SrPd(SO₄)₂ (R3̄, No. 148) by ML-r²SCANh → ΔHf -1.73 eV per atom